Estimated by a model fitted to DFT

crystal	symmetry	system	method	remark	position of the -1/-2 level above the VBM [eV]
alpha-quartz SiO2	P3221	complex of a Ge_Si substitution and a Fe atom at an interstitial site	ML-estimated HSE06	shallow levels aren't counted	7.39